# Neural-network predictions for known or invented materials (not calculations)

ML-r2SCAN run on a-In2O3–SnO2–Al2O3–HfO2 (35.1 mol% In2O3, 31.3 mol% SnO2, 14.2 mol% Al2O3, 19.4 mol% HfO2) (remark: a learned potential made the glass) finished: DC dielectric constant = 15.0
ML-r2SCAN run on a-B2O3–Al2O3–ZnO (42.1 mol% B2O3, 33.3 mol% Al2O3, 24.6 mol% ZnO) (remark: a learned potential made the glass) finished: DC dielectric constant = 6.48
ML-r2SCAN run on amorphous Ni48Al31Hf21 oxide (remark: a learned potential made the glass) finished: DC dielectric constant = 13.0
ML-r2SCAN run on a-ZrO2–TiO2–Y2O3–SiO2 (65.6 mol% ZrO2, 16.9 mol% TiO2, 5.8 mol% Y2O3, 11.6 mol% SiO2) (remark: a learned potential made the glass) finished: DC dielectric constant = 20.8
ML-r2SCAN run on amorphous Al91Zr9 oxynitride with 65% N (remark: a learned potential made the glass) finished: DC dielectric constant = 11.4
ML-r2SCAN run on a-Ga2O3–SnO2–ZnO (37 mol% Ga2O3, 42.5 mol% SnO2, 20.5 mol% ZnO) (remark: a learned potential made the glass) finished: DC dielectric constant = 13.0
ML-r2SCAN run on a-Al0.55Ba0.2Sr0.18Ca0.07O0.79N0.32 (remark: a learned potential made the glass) finished: DC dielectric constant = 12.5
ML-r2SCAN run on a-Ta2O5–Al2O3 (56 mol% Ta2O5, 44 mol% Al2O3) (remark: a learned potential made the glass) finished: DC dielectric constant = 12.8
ML-r2SCAN run on amorphous Fe79Ba21 oxynitride with 13% N (remark: a learned potential made the glass) finished: DC dielectric constant = 14.0
ML-r2SCAN run on amorphous Sb44Te22Se34 (remark: a learned potential made the glass) finished: DC dielectric constant = 38.6
ML-r2SCAN run on amorphous Al55Si26Zr19 oxide (remark: a learned potential made the glass) finished: DC dielectric constant = 9.2
ML-r2SCAN run on amorphous Si48Hf41Al11 oxide (remark: a learned potential made the glass) finished: DC dielectric constant = 8.6
ML-r2SCAN run on a-TiO2-GeO2-SiO2-ZrO2 (molar ratio 53:26:11:10) (remark: a learned potential made the glass) finished: DC dielectric constant = 15.5
ML-r2SCAN run on a-Te90Sb7Ge3 (remark: a learned potential made the glass) finished: DC dielectric constant = 40.5
ML-r2SCAN run on a-P2O5-B2O3 (molar ratio 93:7) (remark: a learned potential made the glass) finished: DC dielectric constant = 5.20
ML-r2SCAN run on amorphous Ge43Hf33K24 oxide (remark: a learned potential made the glass) finished: DC dielectric constant = 10.1
ML-r2SCAN run on a-Te75Sb19In6 (remark: a learned potential made the glass) finished: DC dielectric constant = 41.4
ML-r2SCAN run on amorphous P71B20Al9 oxynitride with 23% N (remark: a learned potential made the glass) finished: DC dielectric constant = 4.98
ML-r2SCAN run on amorphous Al82Zr10Si8 oxynitride with 6% N (remark: a learned potential made the glass) finished: DC dielectric constant = 9.6
ML-r2SCAN run on a-Te43Ge24As18Se15 (remark: a learned potential made the glass) finished: DC dielectric constant = 18.7
ML-r2SCAN run on a-Ti66Se34 (remark: a learned potential made the glass) finished: DC dielectric constant = 17.3
ML-r2SCAN run on a-TiO2-Nb2O5 (molar ratio 88.3:11.7) (remark: a learned potential made the glass) finished: DC dielectric constant = 31.0
ML-r2SCAN run on a-SiO2–TiO2–Li2O (76.4 mol% SiO2, 18.8 mol% TiO2, 4.7 mol% Li2O) (remark: a learned potential made the glass) finished: DC dielectric constant = 5.55
ML-r2SCAN run on a-La2O3–TiO2–ZrO2 (48.1 mol% La2O3, 37 mol% TiO2, 14.8 mol% ZrO2) (remark: a learned potential made the glass) finished: DC dielectric constant = 24.8